Estimates, from a fitted model

# ML-estimated H_V [GPa]; ML-estimated CTE [10⁻⁶ K⁻¹]; ML-estimated compression modulus [GPa]
Sc2SiIr6 | 9.4 8 262
Fe0.09Hf0.91B2 | 22.5 6.5 255
TaNbVMoRu | 6.2 6.8 229
K3Hf2P5S18 | 1.71 18 18.0
CHf0.3Ti0.7 (Fm-3m) | 27.5 7.9 239